Estimates, from a fitted model

Each compound, then its ML-estimated energy gap [eV]
Co2CuAgSnS5: 1.10
FeTa2Sb2O9: 2.07
Ce0.9Pr0.1SI: 2.28
V3Ag10BiTe14: 0.46
CuAl0.66Ga0.34Te2: 1.65
ErSN [P4/nmm]: 1.76
KLaSiSe4: 2.94
Sc3Ti3AgSnS13: 0.78
Cu3NaCa2O6: 1.29
Cd6Sn3As6P2: 0.39
LaSF0.94Cl0.06: 2.90
In3S2Se: 1.67
Hf1.5Zr0.5SN2: 2.80
NdGe9P13: 0.99
Cu2ZnSn0.88Si0.12Se4: 1.09
BaEr2Sb4Se10: 0.88